Calculated results with some random noise added

{"compound": "hafnium dioxide", "space_group": "#29", "system": "interstitial boron diffusion, polar orthorhombic, 1- charge state", "method": "approximate r2SCAN meta-GGA", "barrier to migration in the [1 0 0] direction [eV]": 0.56}
{"compound": "wurtzite ZnO", "space_group": "P63mc", "system": "Mg on Zn's site next to Na on Zn's site", "method": "approximate HSE06 hybrid DFT", "remark": "a level of Na_Zn may be missing", "binding energy Eb (> 0 is attractive) for n-type limit, EF = Ec [eV]": 0.22}
{"compound": "zirconium oxide", "space_group": "#14", "system": "interstitial iron diffusion, monoclinic, 3+ charge state, unpaired electrons: 3", "method": "approximate r2SCAN meta-GGA", "remark": "If the spin changes on the way, to 5 unpaired electrons, the barrier in r2SCAN could be as low as 2.87 eV; If the spin changes on the way, to 5 unpaired electrons, the barrier in HSE06 could be as low as 2.59 eV", "barrier to migration in the [1 0 1] direction [eV]": 3.35}
{"compound": "4H-carborundum", "space_group": "#186", "system": "magnesium–fluorine complex (Mg_Si–Fᵢ)", "method": "approximate HSE06 hybrid DFT", "(0/−) CTL above the VBM [eV]": 0.76}
{"compound": "c-elemental silicon", "system": "gold–phosphorus complex (Au_Si–P_Si)", "method": "approximate HSE06 hybrid DFT", "remark": "at or just beyond a band edge in HSE06", "(2+/+) CTL above the VBM [eV]": 0.45}
{"compound": "sapphire (aluminium oxide)", "system": "chlorine–nitrogen complex (Cl_O–N_O)", "method": "approximate HSE06 hybrid DFT", "remark": "Cl_O–N_O(+4) may not be converged; the host may rearrange around Cl_O–N_O(+4)", "(4+/2+) CTL above the VBM [eV]": 0.54}
{"compound": "cubic gallium(III) antimonide", "system": "tellurium–vacancy complex (Te_Sb–V_Ga)", "method": "approximate HSE06 hybrid DFT", "binding energy Eb (> 0 is attractive) for Te_Sb• + V_Ga′ → (Te_Sb–V_Ga)× [eV]": 0.28}
{"compound": "bixbyite yttrium(III) oxide", "system": "calcium–germanium complex (Ca_Y–Ge_Y)", "method": "approximate HSE06 hybrid DFT", "binding energy Eb (> 0 is attractive) for Ca_Y′ + Ge_Y• → (Ca_Y–Ge_Y)× [eV]": 0.43}
{"compound": "zinc blende gallium monoarsenide", "space_group": "#216", "system": "carbon–gallium complex (C_As–Ga_As)", "method": "approximate HSE06 hybrid DFT", "binding energy Eb (> 0 is attractive) for C_As′ + Ga_As• → (C_As–Ga_As)× [eV]": 0}
{"compound": "C", "space_group": "Fd-3m", "system": "P on C's site next to S on C's site", "method": "approximate HSE06 hybrid DFT", "binding energy Eb (> 0 is attractive) for n-type limit, EF = Ec [eV]": 1.92}
{"compound": "cubic gallium monophosphide", "system": "magnesium–hydrogen complex (Mg_Ga–Hᵢ)", "method": "approximate HSE06 hybrid DFT", "binding energy Eb (> 0 is attractive) for Mg_Ga′ + Hᵢ• → (Mg_Ga–Hᵢ)× [eV]": 0.82}
{"compound": "wurtzite gallium mononitride", "system": "iron–beryllium complex (Fe_Ga–Beᵢ)", "method": "approximate HSE06 hybrid DFT", "binding energy Eb (> 0 is attractive) for Fe_Ga′ + Beᵢ•• + e⁻ → (Fe_Ga–Beᵢ)× [eV]": 1.82}
{"compound": "α-germanium", "system": "gallium–gallium complex (Ga_Ge–Ga_Ge)", "method": "approximate HSE06 hybrid DFT", "remark": "Ga_Ge–Ga_Ge(0) may not be converged", "binding energy Eb (> 0 is attractive) for Ga_Ge′ + Ga_Ge′ + 2 h⁺ → (Ga_Ge–Ga_Ge)× [eV]": -0.42}